All results below come from a machine-learned surrogate that estimates what the named method would give; none is a calculation or measurement. Some random noise has been added.

Here the interstitial detachment energy (cost of moving the added interstitial far from the cluster, all species neutral) for the O interstitial trapped by a vacant site bordered by three Bi in substitutional positions in diamond cubic silicon is given by ML-predicted HSE06 hybrid DFT as 1.06 eV.
ML-predicted HSE06 hybrid DFT puts the binding energy (neutral defects, > 0 is attractive) for interstitial carbon adjacent to substitutional carbon on the nitrogen site in h-boron nitride at 2.4 eV.
The ML-predicted r²SCAN+rVV10 value of the relaxed interfacial work of separation for a film of Ta(110) on tetragonal zirconia-type ZrO2(001) with 9.0 atoms of S per square nanometre at the interface (remark: this method failed a lab check: a work of adhesion's change between two substrates) is about 0.4 J/m2.
Turning to the C-on-Si substitution placed at the Ru2Si (Co2Si type)-on-SiGe(110) interface (remark: an idealized interface), the ML-predicted r2SCAN meta-GGA segregation energy (minimum dopant energy over interface sites minus its energy within the semiconductor) amounts to 1.2 eV.
For RuAl(110) deposited over 4.9e14 atoms/cm² of H on TaB(111) (remark: this method has passed no lab check, and failed one on pairs that react), the ML-predicted r²SCAN+rVV10 relaxed separation energy per unit area is 3.7 J/m2.
The table lists the ML-predicted HSE06 hybrid DFT complex binding energy (neutral pair from neutral constituents, positive if bound) for the sodium interstitial next to platinum on a lattice site (Na_i–Pt_Ge) in diamond-cubic Ge as 1.3 eV.
